Predictions of a model fitted to DFT for materials that may not exist (not simulated directly):

* Ge16H28CuN2O10S4 (P-1, triclinic): ML-r2SCAN+rVV10 average electron effective mass 13.8 m_0